Estimates, from a fitted model

# ML-estimated average volume per atom [Å³]
K4S2I10O 39
Cs4SrMg3ClF15 17.4
EuSbCl 28
CuO12Ti4Y2 11.4
S2AlI 28
CdTeB2O7 11.1
InKP4 25
ordered Na0.5Li0.5DyCdS3 22
PrFe2 17.7
Ho2Ba3TeO5 21
NbRb3HSF7 18.5
PrH6Bi3C6N6O3 14.4
Cu2Ni (P6422) 11.4
FeIn5Lu (P4/mmm) 22
V2Mn4Na3O12 12.1
Ni2ScB 11.7
Cd2In13Mo3.48Sn0.52 (Cmc21) 23
In2Sb2H16C4O7N2 11.0
CdH8Cl2O4 11.1
Cr2HCCl3O13 14.5
Ni4ScY3Sb4 20
YbAgF4 13.5
InBa3P3 31
VNaCs2F6 16.9